These calculated values have been blurred a little, so none is exact.

Approximate HSE06 with spin–orbit coupling puts the ΔΦ_Bn for wide sample 7 of the Se-doped a-Ti₀.₅₀(Si,Ge)0.50/Si₀.₅Ge₀.₅ junction (dopant in place of Ge at film site 12, 4 Ti + 2 Ge coordination) at -0.05 eV.
In this work, the ΔΦ_Bn for the B_Ge defect with 2 Ti, 2 Ge and 2 Si neighbours in amorphous Ti₀.₅₀(Si,Ge)0.50 at its contact with the Si₀.₅Ge₀.₅ substrate (site 5, wide sample 9) at the approximate r2SCAN (VASP, relaxed, cutoff ev: 450, datasets: semicore) level is about 0.1 eV.
Within approximate HSE06 (VASP, unrelaxed, k points: 2), the ΔΦ_Bn for gallium incorporated in the film on the silicon site surrounded by 6 titanium and 3 silicon atoms (site 5) in sample 2 of silicon contacted with amorphous Ti₀.₅₀Si₀.₅₀ comes to about 0.14 eV.
The approximate HSE06 with spin–orbit coupling result for the ΔΦ_Bn of silicon contacted by amorphous Co₀.₅₀Si₀.₅₀ (sample 4) with Sn in place of Si at site 1 of plane 2 (4 neighboring Si atoms) is 0.1 eV.
Checked the approximate HSE06 with spin–orbit coupling ΔΦ_Bn for P for Ge in the film (site 3, with 5 Ti, 1 Ge and 1 Si as neighbours) at a contact of amorphous Ti0.50(Si,Ge)0.50 on Si0.5Ge0.5, sample 13 and got -0.10 eV.
Going by approximate r2SCAN (VASP, unrelaxed), the ΔΦ_Bn for Se substituting for Ge in plane 5 (site 8, 1 Ge and 3 Si neighbors) at the a-Ti₀.₅₀(Si,Ge)0.50/Si₀.₅Ge₀.₅ interface, wide sample 3 should be -0.63 eV.
Density functional theory with approximate HSE06 with spin–orbit coupling puts the ΔΦ_Bn for the Sb_Si defect coordinated to 1 Co and 3 Si at site 1 in plane 1 of Si/a-Co₀.₅₀Si₀.₅₀ junction sample 2 at -0.2 eV.
Here the ΔΦ_Bn for In for Si in plane 2 (site 2, with 2 Ti and 4 Si as neighbours) at a contact of amorphous Ti0.50Si0.50 on Si, sample 9 is given by approximate r2SCAN (VASP, relaxed, spin orbit: False) as about 0.18 eV.
Going by approximate HSE06 with spin–orbit coupling, the ΔΦ_Bn for the a-Ti₀.₅₀(Si,Ge)0.50/Si₀.₅Ge₀.₅ interface with As replacing Ge at site 3 of the amorphous film (5 Ti and 2 Ge neighbours, sample 3) should be about 0.21 eV.
Approximate HSE06 with spin–orbit coupling puts the ΔΦ_Bn for the arsenic impurity occupying germanium site 3 in plane 4, surrounded by 1 Ge and 3 Si, at an amorphous Ti₀.₅₀(Si,Ge)0.50 contact on Si₀.₅Ge₀.₅ (sample 2) at -0.54 eV.
